# Machine-learning estimates for possibly hypothetical materials

1. Hf3Co2Cu2Sb4 (space group P-1), (010) surface: ML-RPBE adsorption energy of CO by RPBE -1.5 eV
2. LuZn₂Fe₇B₅C (space group P3m1, #156), (011̄1) face: an ML model of the study of adsorption in HSE06 (starting from r2SCAN's structures) adsorption energy of O by HSE06 -1.3 eV
3. HfIn₃ (space group I4/mmm, #139), (114) face: ML-RPBE adsorption energy of N by RPBE -0.9 eV
4. Ba2Mg3Ga (space group R-3m), (01-18) surface: ML-RPBE adsorption energy of N by RPBE -0.9 eV
5. MnGa₄ (space group Im3̄m, #229), (110) face: an ML model of the study of adsorption in HSE06 (starting from r2SCAN's structures) adsorption energy of S by HSE06 -1.2 eV
6. Ca9B5 (space group P63/m), (11-20) surface: an ML model of the study of adsorption in HSE06+D4 (starting from r2SCAN+D4's structures) adsorption energy of H by HSE06+D4 -1.0 eV
7. Cr₃Pt₂O₂ (space group P6₃/mmc, #194), (112̄8) face: ML-r2SCAN meta-GGA adsorption energy of F by r2SCAN -1.6 eV
8. Ti₂Ir₆Co (space group Fm3̄m, #225), (111) face: an ML model of the study of adsorption in HSE06+D4 (starting from r2SCAN's structures) adsorption energy of O by HSE06+D4 -0.5 eV
9. MoSi₂ (space group I4/mmm, #139), (110) face: ML-RPBE adsorption energy of C by RPBE 1.9 eV
10. Mg₆Sn₃Pd₃Au₁₄ (space group P4mm, #99), (103) face: an ML model of the study of adsorption in HSE06+D4 (starting from r2SCAN's structures) adsorption energy of CO by HSE06+D4 -1.1 eV
11. Sc₅NbSe₄SN (space group I4/m, #87), (001) face: an ML model of the study of adsorption in HSE06+D4 (starting from r2SCAN's structures) adsorption energy of S by HSE06+D4 -1.5 eV
12. Cu₂₈Ca₃Co₅ (space group Cm, #8), (001) face: an ML model of the study of adsorption in HSE06 (starting from r2SCAN's structures) adsorption energy of HCOO by HSE06 -2.5 eV
13. Ga2Pd3Pt2Rh3 (space group Pm), (010) surface: ML-RPBE adsorption energy of CO by RPBE -1.7 eV
14. FeVTe₂ (space group P3̄m1, #164), (0001) face: ML-RPBE adsorption energy of O by RPBE 0.6 eV
15. YMoC₂ (space group Pnma, #62), (102) face: ML-r2SCAN meta-GGA adsorption energy of OH by r2SCAN -2.3 eV
16. AuSO₄ (space group P1̄, #2), (100) face: ML-RPBE adsorption energy of H by RPBE -0.5 eV